Surrogate-model predictions

sinoite (Si₂N₂O), defect pair of P at the Si position and Hf at the Si position by estimated HSE → Eb (EF at the CBM, positive means attraction) -0.28 eV
zinc-blende ZnS (space group F-43m), Ta on Zn's site next to interstitial O by estimated HSE → Eb (Ta_Zn¹⁺ + Oᵢ⁰ -> (Ta_Zn-Oᵢ)¹⁺, positive means attraction) 0.41 eV
hexagonal La2O3 (space group P-3m1), Mo on La's site next to Si on O's site by estimated HSE → Eb (neutral pair from neutral constituents, positive means attraction) 2.47 eV
B1 MgO, defect pair of interstitial H and interstitial H by surrogate HSE → Eb (Hᵢ¹⁺ + Hᵢ¹⁺ -> (Hᵢ-Hᵢ)²⁺, positive means attraction) -0.08 eV